Estimates, from a fitted model

# ML-estimated energy of formation [eV/at.]; ML-estimated thermal conductivity [W/(m K)]; ML-estimated Debye temperature θ_D [kelvin]
Zn2Pd3O8: -0.9, 7.2, 400
Al0.65Ga1.35O3: -2.7, 10, 650
Pb3Hf5: -0.36, 5.1, 180
Pt0.34Ru0.66: 0.01, 79, 440
CeHf2O6: -3.8, 4.8, 430
Co2Fe2EuAs4: -0.50, 2.9, 310
GdS2: -2.0, 2.1, 310
V2PbTi6: -0.14, 4.5, 300
Li6Hg2W2O11: -2.0, 1.3, 310
AuIn: -0.25, 63, 160
Zr0.92Ti0.08N0.91: -1.9, 50, 580
KSO5H3: -1.5, 1.1, 310
Sc2GeS4: -1.6, 1.9, 360
AgAlH2CO5 [#74]: -1.7, 1.4, 400
CaH4SeO6: -1.5, 1.4, 360
SmFO: -4.2, 4.9, 390
LuRbCl4: -2.5, 1.2, 160
RhO: -0.70, 34, 390
Cu3SbN3: 0.35, 4.4, 300
SiPdO3: -2.1, 12, 380
InH3: 0.33, 4.8, 230
AgCuO: -0.40, 2.6, 160
TmNO4: -1.8, 3.5, 370
CrRbO2: -2.1, 3.7, 460
PtI2: -0.16, 2.5, 120
I4S [#15]: 0.08, 0.9, 100
Sn2KCl5: -1.4, 0.63, 170
WK3N3: -0.54, 2.3, 250
Y2SrS4: -2.4, 2.2, 320
TiIr2: -0.64, 22, 340
ScCr: -0.01, 22, 360
Ge2As2O [#36]: -0.51, 3.9, 250